# Neural-network predictions (not calculations)

We ran an ML model of the study of a defect (r²SCAN, against HSE06's band edges, with one trapped carrier's self-interaction removed) on a Na atom occupying a Mg lattice site in MgS (#225) (remark: further charges may be stable) and found that its defect's formation energy in mid-gap, under the growth that favours it is -0.45 eV.
We ran ML-DFT-r2SCAN on La2Re (#15) and found that its shear modulus is 16.2 GPa.
We ran ML-DFT-r2SCAN on amorphous As oxynitride with 11% N (remark: a learned potential made the glass) and found that its formation energy is -1.62 eV/atom.
When CuGeO3 (#15) (300 K) is calculated with ML-DFT-r2SCAN, the isotopically pure lattice thermal conductivity is 7.6 W/(m K).
When Cs3NbF8 (#186) is calculated with ML-DFT-r2SCAN, the electronic permittivity is 2.28.
When BaTaNbFe2O9 (#122) is calculated with ML-r²SCAN+U, the mean electron effective mass is 6.0 m_e.
When C14H16N4O2Ti (#2) is calculated with ML-DFT-HSE06, the predicted band gap is 3.30 eV.
When In0.25Ga0.75As/In0.5625Ga0.4375As on In0.25Al0.75As(001) is calculated with ML-HSE06 with spin–orbit coupling (remark: this method failed a lab check), the hole barrier from the first layer into the second is -0.09 eV.
We ran ML-r²SCAN+rVV10 on the orthorhombic NdRhO3(001)/λ-NdBO3(100) interface (remark: this method failed a lab check) and found that its work of separation is 2.30 J/m².
When W2Mn3Fe (#194) is calculated with ML-DFT-r2SCAN, the plasma frequency is 1.92 eV.
We ran ML-r²SCAN+rVV10 with HSE06 band edges on a monoclinic NdNbO4(010)/trigonal SrZn2As2(10-11) stack (remark: 4f levels left out) and found that its valence offset (film less substrate) is -4.43 eV.
When Cl on O's site in Lu5GaO9 (Cmcm) (in the growth that favours it most) is calculated with ML-r²SCAN with HSE06 band edges (remark: further charges may be stable), the formation energy with Fermi level in mid gap is 1.21 eV.
When Ra2SnS3F2 (Pnma) is calculated with ML-DFT-r2SCAN, the mean lattice thermal conductivity with one isotope of each element at 300 K by the Boltzmann equation in r2SCAN is 1.97 W/(m K).
When Fe2Co2BMo (#69) is calculated with ML-DFT-r2SCAN, the predicted band gap is 0.00 eV.
We ran ML-r²SCAN+rVV10 with HSE06 band edges on P3121 Te(10-10) on C2/m In2Ge2O7(010) and found that its valence offset (film less substrate) is 2.95 eV.
When the (001) surface of CsKYSc8Al5N16 (P2/m) is calculated with ML-DFT-r2SCAN, the work function is 1.97 eV.